crystal & space group & theory & direct contribution to the absorption coefficient at 589 nm [per μm] \\
\hline
CeNa2F6 & P-31m, no. 162 & ML-r²SCAN shifted to the HSE06 gap & 0 \\
triclinic YNbO$_3$(TeO$_3$) & P$\bar{1}$ & ML-r²SCAN shifted to the HSE06 gap & 0 \\
hexagonal Ba$_3$NiSb$_2$S$_9$ & P6$_3$/mmc & ML-r²SCAN+U shifted to the HSE06 gap & 0 \\
monoclinic CsRh$_5$S$_8$ & Pm & ML-r²SCAN shifted to the HSE06 gap & 21 \\
LaHf2O5 & Pbam & ML-r²SCAN+U shifted to the HSE06 gap & 14 \\
Rb2SiO3 & P21/c & ML-r²SCAN shifted to the HSE06 gap & 0 \\
RaSrO2 & P21/c & ML-r²SCAN shifted to the HSE06 gap & 0 \\
Ba2Ru7O18 & P-1 & ML-r²SCAN shifted to the HSE06 gap & 41 \\
rhombohedral ZnAlAsSe & R3m & ML-r²SCAN shifted to the HSE06 gap & 0 \\
orthorhombic Ba$_2$ZnO$_2$Cl$_2$ & Cmce & ML-r²SCAN shifted to the HSE06 gap & 0 \\
Ca2YOsO6 & P21/c & ML-r²SCAN shifted to the HSE06 gap & 0 \\
C14H12Nb2NiO2 & Cc & ML-r²SCAN+rVV10 shifted to the HSE06 gap & 0 \\
monoclinic Li$_2$ThTe$_3$ & C2/m & ML-r²SCAN+rVV10 shifted to the HSE06 gap & 0 \\
Ca32Ge7Bi7Sb3Au15 & P1 & ML-r²SCAN shifted to the HSE06 gap + spin-orbit coupling & 42 \\
La3BeAlSe7 & P63 & ML-r²SCAN+rVV10 shifted to the HSE06 gap & 0 \\
C2H8N4S6Zn & P-1 & ML-r²SCAN+rVV10 shifted to the HSE06 gap & 0 \\
monoclinic Pb$_3$(SeO$_3$)$_2$F$_2$ & C2/c & ML-r²SCAN shifted to the HSE06 gap & 0 \\
monoclinic Rb$_3$MnO$_4$ & C2/m & ML-r²SCAN+U shifted to the HSE06 gap & 0 \\
monoclinic mercuric oxide (HgO) & P2$_1$/c & ML-r²SCAN shifted to the HSE06 gap & 0 \\
monoclinic Cs$_2$AgHg$_2$Br$_8$ & C2/m & ML-r²SCAN+rVV10 shifted to the HSE06 gap & 11 \\
cubic RhF$_2$Br & Pa$\bar{3}$ & ML-r²SCAN+rVV10 shifted to the HSE06 gap & 0 \\
monoclinic Na$_2$Cd$_2$TeO$_6$ & C2/m & ML-r²SCAN shifted to the HSE06 gap & 0 \\
orthorhombic Ge$_4$H$_6$NiS$_6$ & P2$_1$2$_1$2 & ML-r²SCAN+rVV10 shifted to the HSE06 gap & 0 \\
rhombohedral RbTl$_2$NpCl$_6$ & R3 & ML-r²SCAN+rVV10 shifted to the HSE06 gap & 0 \\